Surrogate-model predictions

wurtzite GaN (#186), Cl dopant on a N site complexed with a Ni interstitial (Cl_N–Ni_i)
functional: surrogate DFT-HSE06
pair binding energy (energy cost of separating the pair) for Cl_N (q = +2) + Ni_i (q = 0) → (Cl_N–Ni_i) (q = +2): 0.08 eV

alpha-quartz SiO2, I dopant on an O site complexed with a S dopant on an O site (IO–SO)
functional: surrogate DFT-HSE06
pair binding energy (energy cost of separating the pair) for n-type limit, E_F = E_c: 0.65 eV

m-ZrO2, Nb dopant on a Zr site complexed with a Zn dopant on a Zr site (NbZr–ZnZr)
functional: ML-DFT-HSE06
pair binding energy (energy cost of separating the pair) for neutral pair from neutral constituents: 3.05 eV

diamond cubic Si (#227), C interstitial complexed with a Fe interstitial (C_i–Fe_i)
functional: ML-predicted DFT-HSE06
pair binding energy (energy cost of separating the pair) for C_i (q = 0) + Fe_i (q = +1) → (C_i–Fe_i) (q = +1): 1.09 eV